These notes report only estimates from a machine-learned model of what the named methods would give, not calculations or measurements. Some random noise has been added.

ML-predicted HSE06 puts the pair binding energy (neutral charge states, negative if unbound) for O substituting for Se in the first coordination shell of an extra Li atom on the monolayer in monolayer WSe2 at 1.2 eV.
The table lists the ML-predicted HSE06 complex binding energy (sum of the two neutral formation energies minus that of the neutral pair) for one Cl atom in an interstitial position with B at an interstitial site as its nearest neighbour in SnO2 (P42/mnm) as 2.5 eV.
The ML-predicted HSE06 prediction for the pair binding energy (energy of the isolated neutral defects minus that of the neutral pair) of the Zn-on-Sr substitution as a nearest neighbour of N occupying one O site in tetragonal SrTiO3 is about 0.46 eV.
Going by ML-predicted HSE06, the pairwise binding energy for the nearest-neighbour pair of C on the Se sublattice and a single Na interstitial in WSe2 (P63/mmc) (remark: all defects neutral) should be about 1.7 eV.
Modelling the 1NN complex of the H-on-O substitution with an interstitial Sc atom in Y2O3 with ML-predicted HSE06, one finds that the pair binding strength (energy by which the neutral pair lies below its separate neutral constituents) is 1.35 eV.
Turning to ZrSiO4 containing a single Zr interstitial and Sb occupying one O site as nearest neighbours, the ML-predicted HSE06 pair binding energy (neutral charge states, negative if unbound) amounts to about 3.8 eV.
For a single Zr atom replacing Ge and N at a site normally held by O in adjacent positions in the rutile GeO2 lattice, ML-predicted HSE06 gives the pair binding energy (neutral charge states, negative if unbound) as -0.2 eV.
This section concerns a defect pair in C with Ni at an interstitial site next to the Bi-on-C substitution, whose pair binding energy (neutral charge states, negative if unbound) in ML-predicted HSE06 is about 1.6 eV.
System: the Cu-on-In substitution adjacent to one Sb atom in place of a host Ga atom in InGaAs2 (P-4m2); functional: ML-predicted HSE06; pair dissociation energy (energy needed to split the neutral pair into isolated neutral defects): about 1.0 eV.
With exchange and correlation described by ML-predicted HSE06, the binding energy (energy released when two neutral defects form a neutral pair) for the nearest-neighbour configuration of the F interstitial and one Pd atom in an interstitial position in HfZrO4 (Pc) is 4.36 eV.
The ML-predicted HSE06 pair binding energy (neutral charge states, negative if unbound) for bulk hexagonal BN in which the B vacancy has captured a single Co interstitial is about 8.01 eV.
The defect binding energy (pair and separate parts all uncharged, positive means bound) that ML-predicted HSE06 assigns to Ag on the B sublattice adjacent to the Sc-on-B substitution in BN (P63/mmc) is 0.88 eV.
The ML-predicted HSE06 functional places the pair binding energy (neutral charge states, negative if unbound) for a single B atom replacing Al paired with N at an interstitial site at nearest-neighbour distance in α-Al2O3 at 2.0 eV.
ML-predicted HSE06 puts the neutral-state binding energy for the In-on-Mo substitution with the C_Mo substitutional defect as its nearest neighbour in monolayer MoS2 at 1.59 eV.
What does ML-predicted HSE06 give for the binding energy (cost of moving the two defects far apart, all species neutral) of the first-neighbour pair formed by a single Sc interstitial and the Ca-on-W substitution in bulk 2H-WS2? 2.1 eV.
The ML-predicted HSE06 prediction for the binding energy (neutral pair relative to its separate neutral parts, positive if bound) of the 1NN complex of Mg on the Hf sublattice with C occupying one Hf site in hafnon, HfSiO4 is 1.9 eV.
The table lists the ML-predicted HSE06 neutral-state binding energy for interstitial H as a nearest neighbour of Ti substituting for W in bulk 2H-WSe2 as 1.3 eV.
For the Mn_Ce substitutional defect paired with a single Al interstitial at nearest-neighbour distance in fluorite CeO2, we find the ML-predicted HSE06 binding energy (drop in energy from two distant neutral defects to one neutral pair) to be 3.5 eV.
